Predictions of a model fitted to DFT (not first-principles results):

Calculations on the Fm-3m GeTe(100)/Fd-3m ZnAl<sub>2</sub>O<sub>4</sub>(111) interface, fit 2 with ML-r2SCAN+rVV10 (remark: this method failed a lab check) yield a work per unit area to separate the interface into two free surfaces of 1.77 J/m^2.
With ML-r2SCANh, we obtain for trigonal VCa<sub>5</sub>P<sub>4</sub> (P3m1) a static dielectric constant of 14.3.
With ML-r2SCAN+rVV10, we obtain for triclinic Hg<sub>3</sub>Zn<sub>6</sub>Mg<sub>3</sub>Se<sub>6</sub>S<sub>4</sub>O<sub>2</sub> (P-1) (temperature: 300 K) an isotopically pure lattice thermal conductivity of 1.26 W/(m K).
With ML-r2SCAN+rVV10, we obtain for amorphous La75Y19Al6 oxide (remark: a learned potential made the glass) a per-atom formation energy of -3.68 eV/atom.
Calculations on LiCdP3O9 (Imma) with ML-r2SCAN meta-GGA yield an average electron effective mass of 0.57 m₀.
With ML-r2SCAN+rVV10, we obtain for Ima2 Ca2Al2O5(110) on R-3m YOF(0001) (remark: this method failed a lab check) a work per unit area to separate the interface into two free surfaces of 0.82 J/m^2.
With ML-r2SCAN with HSE06's shift, we obtain for amorphous Hf52Co24Zr20P4 oxide (remark: a learned potential made the glass; this method failed a lab check) an estimated band gap energy by the Tauc method of 4.58 eV.
With ML-r2SCAN meta-GGA, we obtain for the (131) surface of orthorhombic Ag<sub>2</sub>Fe<sub>10</sub>Ca (Fmmm) a surface energy γ of 1.60 J/m^2.
With ML-r2SCAN+rVV10, we obtain for amorphous Zn37Ti35Ta28 oxide (remark: a learned potential made the glass) a per-atom formation energy of -2.74 eV/atom.
Calculations on orthorhombic WVCsO<sub>6</sub> (Pnma) with ML-r2SCAN meta-GGA yield a high-frequency dielectric constant ε<sub>∞</sub> (r2SCAN) of 4.04.
Calculations on the (01-18) surface of Co2Hf3N4 (R-3m) with ML-DFT (PBEsol) yield an electron work function of 3.28 eV.
With ML-r2SCAN+rVV10, we obtain for a-Sr–P–Se (11 at.% Sr, 11 at.% P and 78 at.% Se) (remark: a learned potential made the glass) a Young's modulus of 16.1 GPa.
With ML-r2SCAN meta-GGA, we obtain for Cu<sub>3</sub>Ca in contact with amorphous ZrO<sub>2</sub> (remark: a learned potential made the glass) a rigid work of separation of 2.41 J/m^2.
With ML-r2SCAN+rVV10, we obtain for the ZrS<sub>3</sub> monolayer/ZrN(100) interface an unrelaxed W<sub>sep</sub> of 2.98 J/m^2.
With ML-r2SCAN meta-GGA, we obtain for crystalline Ta<sub>3</sub>Ru in contact with amorphous Al<sub>2</sub>O<sub>3</sub>, with 2 interfacial O atoms per nm² (remark: a learned potential made the glass) a rigid work of separation of 2.70 J/m^2.
With ML-r2SCAN+rVV10, we obtain for the (101) surface of Rb2PbSnIBrCl4 (P-1) a surface energy γ of 0.22 J/m^2.
Calculations on Ru3Ir (Fm-3m) with ML-DFT (PBEsol) yield an electrical resistivity at 300 K of 6.0 uOhm cm.
With ML-r2SCAN+rVV10, we obtain for a-Si-Ca-O-N (cation ratio Si:Ca = 54:46, N/(N+O) = 0.5) (remark: a learned potential made the glass) a mass density of 2.93 g/cm^3.
Calculations on the (210) surface of orthorhombic titanium monosilicide (Pnma) with ML-RPBE yield a RPBE ΔE<sub>ads</sub>(*O) of -1.12 eV.
With ML-r2SCAN+rVV10 with HSE06 band edges, we obtain for cubic Cs2PtCl6(111) grown on trigonal CaMg2Bi2(0001) a valence band offset ΔE<sub>v</sub> (positive if lower in CaMg<sub>2</sub>Bi<sub>2</sub>) of -2.92 eV.
With ML-r2SCAN+rVV10 with HSE06 band edges, we obtain for the HfS<sub>2</sub> monolayer/Mg(10-10) interface (remark: this method failed a lab check) an E<sub>c</sub> − E<sub>F</sub> at the interface of 0.25 eV.
Calculations on the (20-23) surface of hexagonal Ni<sub>3</sub>Sc<sub>2</sub>Si (P6<sub>3</sub>/mmc) with ML-DFT (PBEsol) yield a surface energy γ of 2.10 J/m^2.
Calculations on tetragonal TlNa<sub>3</sub>Fr<sub>3</sub>PoF<sub>15</sub> (I-42m) with ML-HSE06 hybrid DFT yield an estimated band-gap energy of 3.27 eV.
With ML-r2SCAN meta-GGA, we obtain for rhombohedral magnesium silicon nitride (R-3m) an estimated band-gap energy of 5.00 eV.
With ML-r2SCAN meta-GGA, we obtain for the NbCr<sub>2</sub>–Ga<sub>2</sub>AsSb(110) interface an interfacial energy per unit area (γ<sub>int</sub>) of 0.72 J/m^2.
With ML-r2SCAN+rVV10, we obtain for the Fm-3m Co<sub>2</sub>FeAl(100)/P4/nmm NdSF(001) interface (remark: this method failed a lab check) a work per unit area to separate the interface into two free surfaces of 2.15 J/m^2.
Calculations on amorphous Ge41As19Sb6Se34 with ML-r2SCAN meta-GGA (remark: a learned potential made the glass) yield a static dielectric constant of 20.2.
Calculations on a-As–S (51 at.% As and 49 at.% S) with ML-HSE06 hybrid DFT (remark: a learned potential made the glass) yield an estimated gap without tail states of 2.43 eV.
With ML-HSE06 + SOC, we obtain for the In<sub>0.125</sub>Ga<sub>0.875</sub>As<sub>0.125</sub>Sb<sub>0.875</sub>/MgSe heterojunction, pseudomorphic on InAs<sub>0.5</sub>P<sub>0.5</sub>(001) (remark: this method failed a lab check) a conduction band offset ΔE<sub>c</sub> (positive if lower in In<sub>0.125</sub>Ga<sub>0.875</sub>As<sub>0.125</sub>Sb<sub>0.875</sub>) of 0.42 eV.
With ML-r2SCAN+rVV10, we obtain for orthorhombic ScSbSe<sub>3</sub> (Cmcm) an isotope-pure κ<sub>ph</sub> at T = 300 K, averaged over directions (BTE, r2SCAN) of 1.93 W/(m K).
With ML-r2SCAN+rVV10, we obtain for the R-3 CrI<sub>3</sub>(0001)/Ibam Ba<sub>2</sub>ZnAs<sub>2</sub>(110) interface, fit 2 (remark: this method failed a lab check) a work per unit area to separate the interface into two free surfaces of 0.57 J/m^2.
Calculations on amorphous Se57Al43 oxynitride with 40% N with ML-r2SCAN meta-GGA (remark: a learned potential made the glass) yield an estimated bandgap with tail states of 2.34 eV.